These calculated values have been blurred a little, so none is exact.

The approximate r2SCAN+rVV10 with HSE06 band edges functional places the ΔE$_c$ (film relative to the substrate) for a film of rhombohedral IrF$_3$ (11$\bar{2}$0) on TiO$_2$ (100) [P4$_2$/mnm] at 1.19 eV.
The approximate r2SCAN+rVV10 with HSE06 band edges functional places the ΔE$_c$ (film relative to the substrate) for a film of rhombohedral Ba$_2$PCl (10$\bar{1}$4) on trigonal Te (10$\bar{1}$0) at about 0.66 eV.
For the ΔE$_c$ (film relative to the substrate) of a film of GaSe (0001) [P6$_3$/mmc] on trigonal SrMg$_2$Bi$_2$ (0001), approximate r2SCAN+rVV10 with HSE06 band edges yields -0.8 eV.
Going by approximate r2SCAN+rVV10 with HSE06 band edges, the ΔE$_c$ (film relative to the substrate) for a film of cubic GaP (110) on orthorhombic Pb$_3$O$_4$ (100) should be about 0.54 eV.
Q: What is the approximate r2SCAN+rVV10 with HSE06 band edges ΔE$_c$ (film relative to the substrate) for a film of cubic InSb (100) on tetragonal FeF$_2$ (001)? A: about -2.95 eV.
Entry for a film of hexagonal ZnO (0001)A on trigonal Sm$_2$O$_2$S (0001) (remark: 4f levels left out): approximate r2SCAN+rVV10 with HSE06 band edges ΔE$_c$ (film relative to the substrate) = -1.7 eV.
With exchange and correlation described by approximate r2SCAN+rVV10 with HSE06 band edges, the ΔE$_c$ (film relative to the substrate) for a film of rhombohedral ZnGeO$_3$ (0001) on cubic C (111) is -0.5 eV.
The approximate r2SCAN+rVV10 with HSE06 band edges functional places the ΔE$_c$ (film relative to the substrate) for a film of polar orthorhombic ZrO$_2$ (100) on matlockite-type BaHCl (001) at about -0.70 eV.
The ΔE$_c$ (film relative to the substrate) that approximate r2SCAN+rVV10 with HSE06 band edges assigns to a film of trigonal BaZnO$_2$ (10$\bar{1}$0) on trigonal CuScS$_2$ (11$\bar{2}$0) is 0.2 eV.
We consider a film of tetragonal Zn$_3$P$_2$ (101) on α-CaF$_2$ (111), for which the approximate r2SCAN+rVV10 with HSE06 band edges ΔE$_c$ (film relative to the substrate) is about -2.29 eV.
In this work, the ΔE$_c$ (film relative to the substrate) for Pnma Sr2Sn(001) on I-42d MgGeAs2(110) at the approximate r2SCAN+rVV10 with HSE06 band edges level is 0.2 eV.
The approximate r2SCAN+rVV10 with HSE06 band edges result for the ΔE$_c$ (film relative to the substrate) of a film of tetragonal BaTiO$_3$ (100) on cubic Co$_3$O$_4$ (100) is about 1.0 eV.
